Estimated by a model fitted to DFT

compound	theory	remark	work of separation [J/m²]
lead(001) in contact with alumina(01−12) (corundum structure)	ML-r2SCAN+rVV10	this method failed a lab check: a work of adhesion's change between two substrates	0.45
Cu₃VS₄(100) on K₂HgO₂(001)	ML-r2SCAN+rVV10	-	0.83
lanthanum copper oxyselenide (100) on magnesium oxide (100)	ML-r2SCAN+rVV10	-	0.68
niobium diarsenide (10-1) on tantalum disulfide (0001)	ML-r2SCAN+rVV10	-	0.53
HoRh(110) on NbGa₃(101)	ML-r2SCAN+rVV10	-	2.98
Ta₃Al₂C(110) on rhodium monotelluride (10-10)	ML-r2SCAN+rVV10	-	3.09
Cmcm NbB(010) on Cmmm Ta5B6(111)	ML-r2SCAN+rVV10	-	5.45
copper(100) on vanadium monoboride (111)	ML-r2SCAN+rVV10	-	3.86
hafnium(0001) on β-Co(100)	ML-r2SCAN+rVV10	-	4.77
hexagonal cadmium selenide (11-20) on tin dioxide (110)	ML-r2SCAN+rVV10	-	0.59
SrTl(110) on magnesium silicon arsenide (101)	ML-r2SCAN+rVV10	this method failed a lab check: work of separation	1.4
platinum diselenide (0001) on hexagonal carbon(0001)	ML-r2SCAN+rVV10	-	0.33